| Compound | Symmetry | Method | Predicted electronic band gap [eV] |
|---|---|---|---|
| monoclinic SrAg2PdF6 | No. 14 | ML-r2SCAN | 1.73 |